Estimates for ideal, clean interfaces

- Fm-3m La(100) on P63mc GaN(11-20): ML-predicted r2SCAN+rVV10 (remark: this method failed a lab check: work of separation) interfacial work of separation 2.92 J m-2